Estimated by a model fitted to DFT

With ML-estimated HSE06, we obtain for a defect pair of a Mg substitutional on Hf and a Re substitutional on Hf in monoclinic HfO2 in #14 a complex binding energy (> 0 is attractive) for (Mg_Hf–Re_Hf)[-] from Mg_Hf[2-] + Re_Hf[+] of 0.63 eV.